Properties predicted by machine learning for possibly hypothetical materials (not simulated directly)

| formula | symmetry | functional | electronic DOS at the Fermi energy [per eV per atom] |
|---|---|---|---|
| Nb2Hg3Al | R-3m | ML-DFT-r2SCAN | 0.499 |
| Zr2Ir5Ga | Pbam | ML-DFT-r2SCAN | 0.456 |
| Mo7Fe8Si8 | F-43m | ML-DFT-r2SCAN | 0.323 |
| Ba2Pt6AlSi | C2/m | ML-DFT-r2SCAN | 0.289 |
| Ni5Ga2As6 | Pbam | ML-r²SCAN+rVV10 | 0.380 |
| Ca2Zn20Ga2CuNi | C2/m | ML-DFT-r2SCAN | 0.285 |
| Ba4FePd3 | Pmm2 | ML-DFT-r2SCAN | 0.512 |
| Ta2Cr4Ge3C3 | C2/c | ML-DFT-r2SCAN | 0.510 |
| HfTi3Cu2Sn4Au | C2/m | ML-r²SCAN+rVV10 | 0.494 |
| Nb2FeNi3P6 | Pm | ML-r²SCAN+rVV10 | 0.322 |
| CaLaPt2In4 | Amm2 | ML-DFT-r2SCAN | 0.486 |
| Y2CaSi2 | P4/mbm | ML-DFT-r2SCAN | 0.337 |
| DyScZn2Ga2 | P3m1 | ML-DFT-r2SCAN | 0.151 |
| PdInGa2 | Cmcm | ML-DFT-r2SCAN | 0.268 |
| La2Si3 | Cmcm | ML-DFT-r2SCAN | 0.508 |
| Ni2Pd5Al5 | C2/m | ML-DFT-r2SCAN | 0.400 |
| Ca2Pt3Si | R-3m | ML-DFT-r2SCAN | 0.407 |
| BaV7O9 | P4/mmm | ML-r²SCAN+U | 0.165 |
| ZrGa2Rh9Au | P3m1 | ML-DFT-r2SCAN | 0.77 |
| Sc3TiCu2 | P4mm | ML-DFT-r2SCAN | 0.86 |
| Cr5ScIr6 | Immm | ML-DFT-r2SCAN | 0.86 |
| La2SbTe4 | Imma | ML-r²SCAN+rVV10 | 0.247 |
| Ti2Ir5Zn | Pbam | ML-DFT-r2SCAN | 0.454 |
| HfRu2Ag | P4/mmm | ML-DFT-r2SCAN | 0.85 |
| La2ZrP3 | Pnma | ML-DFT-r2SCAN | 0.309 |
| GdSiI | P-3m1 | ML-r²SCAN+rVV10 | 0.272 |
| Sc11Ni7Sn2 | Pmm2 | ML-DFT-r2SCAN | 0.672 |
| CePu7Ta7NbGe8N4 | P-6m2 | ML-DFT-r2SCAN | 0.645 |
| Fe3NbCu2 | P4mm | ML-DFT-r2SCAN | 0.618 |
| Mg2PdSi2 | P4/mbm | ML-DFT-r2SCAN | 0.222 |
| La5GaGe2 | I4/mcm | ML-DFT-r2SCAN | 0.711 |
| Fe3CoPd2 | Cmmm | ML-DFT-r2SCAN | 0.668 |